Estimates from a network trained on simulations (not first-principles results):

| formula | space group | functional | ρ(300 K) [μΩ-cm] |
|---|---|---|---|
| Ni4Ge7B | Pmm2 | ML-r2SCAN | 21 |
| Hf2AgPt5 | I4mm | ML-PBEsol+SOC | 16 |
| MgHfPt2Al2 | P-3m1 | ML-PBEsol | 20 |
| Cs2Ba9Ge6B | Cmcm | ML-r2SCAN | 237 |
| MgFe4Al8 | I4/mmm | ML-PBEsol | 23 |
| Sc5Ta4Al2B8C4 | P63/mmc | ML-r2SCAN | 42 |
| Cs2Y25Sc3Te20 | Fm-3m | ML-r2SCAN | 104 |
| NdSnSi | Cmcm | ML-PBEsol | 20 |
| ErPdRh3Se6 | Cmmm | ML-r2SCAN | 121 |
| Cu8Al2Ge | C2/m | ML-r2SCAN | 7 |
| In2Ga2Co2RhAu | P4/mmm | ML-r2SCAN | 17 |
| CuIr2O6 | P42/mnm | ML-r2SCAN | 50 |
| CNbTc | P4/nmm | ML-PBEsol | 16 |
| EuSc2 | Fd-3m | ML-PBEsol | 76 |
| In2Ga4RuPt5Rh12 | R3m | ML-r2SCAN | 32 |
| AgNi2Cu3 | P6/mmm | ML-r2SCAN | 5 |
| Y21Sc7TaP29 | P4/mmm | ML-r2SCAN | 36 |
| Ni3PtFe4 | P4/mmm | ML-r2SCAN | 5 |
| MgMnAl5Ga8Ni | P1 | ML-r2SCAN | 44 |
| RhBi | P63/mmc | ML-PBEsol+SOC | 21 |
| HfCuZn | Amm2 | ML-PBEsol | 51 |
| ZnAs7Ir16 | R3m | ML-PBEsol+SOC | 55 |
| Sr2Ba | P63/mmc | ML-r2SCAN | 48 |
| BaRhAl6 | Pmmm | ML-r2SCAN | 22 |